# Predictions of a model fitted to DFT

NiNa2O2 [I4/mmm], temp. 300 K / ML-r²SCAN+U / phonon frequency at which cumulative κ_lat reaches 90% of the total 201 cm⁻¹
Ge2H20ZnN6O12S2 [P-1] / ML-r²SCAN+rVV10 shifted to the HSE06 gap / long-wavelength limit of the optical refractive index n∞ 1.59
ScSb [P63/mmc] / ML-DFT-r2SCAN / lattice vibrational free energy at 200 K 3 meV atom⁻¹
ordered Mg0.5Cd0.5SiP2 [I-4] / ML-r²SCAN with spin–orbit coupling / r2SCAN-calculated gap including spin-orbit effects 1.7 eV